Machine-learning estimates, not calculations

orthorhombic ZrSi2(001) grown on monoclinic HfSe3(001) / ML-predicted r²SCAN+rVV10 (remark: this method failed a lab check: work of separation) / ideal work of separation (W_sep) 0.83 J/m²
hexagonal Pd2Si(10-10) grown on tetragonal ZnGeAs2(110) / ML-predicted r²SCAN+rVV10 (remark: this method failed a lab check: work of separation) / ideal work of separation (W_sep) 1.8 J/m²
P213 RhSi(100) on I4/mcm Hf2Si(211) / ML-predicted r²SCAN+rVV10 / ideal work of separation (W_sep) 3.55 J/m²
hexagonal LaCu2(0001) grown on hexagonal Ho(10-10) / ML-predicted r²SCAN+rVV10 / ideal work of separation (W_sep) 2.93 J/m²
cubic HoHg(110) grown on cubic YPt2(111) / ML-predicted r²SCAN+rVV10 / ideal work of separation (W_sep) 3.02 J/m²
cubic CuAu3(110) grown on tetragonal TaP(001) / ML-predicted r²SCAN+rVV10 / ideal work of separation (W_sep) 3.8 J/m²
tetragonal Pt2Si(101) grown on cubic Cu3Au(111) / ML-predicted r²SCAN+rVV10 / ideal work of separation (W_sep) 2.7 J/m²
cubic TiRu(100) grown on tetragonal Ta3B2(110) / ML-predicted r²SCAN+rVV10 / ideal work of separation (W_sep) 5.31 J/m²